Fm-3m TiC(100) on Fm-3m NiO(100) | ML-r²SCAN+rVV10 (remark: this method failed a lab check) | work of interfacial separation 2.74 J/m^2
cubic boron phosphide (110) covered by hexagonal manganese arsenide (101̄0), lattice match 2 | ML-r²SCAN+rVV10 (remark: this method failed a lab check) | work of interfacial separation 1.45 J/m^2
I4/mmm VNi3(112) on Cmcm TiSi2(010) | ML-r²SCAN+rVV10 (remark: this method failed a lab check) | work of interfacial separation 4.69 J/m^2
Pm-3m TbMg(100) on Pa-3 CuS2(100) | ML-r²SCAN+rVV10 (remark: this method failed a lab check) | work of interfacial separation 5.04 J/m^2
cubic potassium magnesium fluoride (100) covered by cubic magnesium stannide (111) | ML-r²SCAN+rVV10 (remark: this method failed a lab check) | work of interfacial separation 0.66 J/m^2
tetragonal Ti₅Si₄(101) covered by C15 YRh₂(111) | ML-r²SCAN+rVV10 (remark: this method failed a lab check) | work of interfacial separation 3.83 J/m^2
hexagonal ruthenium(0001) covered by monoclinic strontium germanate (111̄) | ML-r²SCAN+rVV10 (remark: this method failed a lab check) | work of interfacial separation 1.34 J/m^2
cubic rubidium bromide (110) covered by hexagonal Ba₄Ta₂O₉(101̄0) | ML-r²SCAN+rVV10 (remark: this method failed a lab check) | work of interfacial separation 0.49 J/m^2
orthorhombic RuGa₂(001) covered by orthorhombic magnesium tetraboride (100) | ML-r²SCAN+rVV10 (remark: this method failed a lab check) | work of interfacial separation 2.10 J/m^2
Pm-3m TbHg(100) on P-3m1 La2O3(0001) | ML-r²SCAN+rVV10 (remark: this method failed a lab check) | work of interfacial separation 1.64 J/m^2
rhombohedral nickel titanate (101̄1) covered by cubic lutetium oxide (100) | ML-r²SCAN+rVV10 (remark: this method failed a lab check) | work of interfacial separation 1.97 J/m^2
cubic barium stannate (100) covered by rhombohedral Ti₈C₅(011̄2) | ML-r²SCAN+rVV10 (remark: this method failed a lab check) | work of interfacial separation 3.80 J/m^2
R-3m Sb(0001) on I4/mmm MoSi2(001) | ML-r²SCAN+rVV10 (remark: this method failed a lab check) | work of interfacial separation 1.03 J/m^2
Pm-3m TmAu(100) on R-3m RbHoSe2(10-14) | ML-r²SCAN+rVV10 (remark: this method failed a lab check) | work of interfacial separation 1.02 J/m^2
orthorhombic Ca₃GeO(121) covered by hexagonal indium nitride (101̄0) | ML-r²SCAN+rVV10 (remark: this method failed a lab check) | work of interfacial separation 1.83 J/m^2
bcc molybdenum(110) covered by hexagonal tungsten mononitride (101̄0) | ML-r²SCAN+rVV10 (remark: this method failed a lab check) | work of interfacial separation 4.13 J/m^2
orthorhombic silver thiophosphate (010) covered by hexagonal niobium nitride (101̄0), lattice match 2 | ML-r²SCAN+rVV10 (remark: this method failed a lab check) | work of interfacial separation 0.50 J/m^2
fcc gold(110) covered by rhombohedral magnesium carbonate (101̄4), lattice match 4 | ML-r²SCAN+rVV10 (remark: this method failed a lab check) | work of interfacial separation 0.55 J/m^2
Fm-3m ScB12(111) on P41212 TeO2(101) | ML-r²SCAN+rVV10 (remark: this method failed a lab check) | work of interfacial separation 2.29 J/m^2
R3m RbIO3(11-20) on P63/mmc LiO(10-10), fit 2 | ML-r²SCAN+rVV10 (remark: this method failed a lab check) | work of interfacial separation 0.40 J/m^2
cubic magnesium sulfide (100) covered by cubic beryllium sulfide (110) | ML-r²SCAN+rVV10 (remark: this method failed a lab check) | work of interfacial separation 0.31 J/m^2
P6/mmm TaB2(0001) on Fm-3m NaH(100), fit 2 | ML-r²SCAN+rVV10 (remark: this method failed a lab check) | work of interfacial separation 1.24 J/m^2
orthorhombic scandium monosilicide (001) covered by α-Ti₃AlC₂(0001) | ML-r²SCAN+rVV10 (remark: this method failed a lab check) | work of interfacial separation 3.16 J/m^2
Pnma GdAlO3(100) on C2/m NiPS3(001) | ML-r²SCAN+rVV10 (remark: this method failed a lab check) | work of interfacial separation 0.42 J/m^2